Values estimated by a neural network for known or invented materials (not simulated directly):

ML-r²SCAN with hybrid band edges run on amorphous Be0.7Si0.3O1.3 on 4H-SiC (remark: a learned potential made the glass; this method failed a lab check) finished: electron barrier height = 2.3 eV